Calculated results with some random noise added

monoclinic HfO2, nearest-neighbor pair of substitutional Sc on the Hf sublattice and F substituting for O; approximate HSE06; fixed-charge binding energy (q = 0): 0.5 eV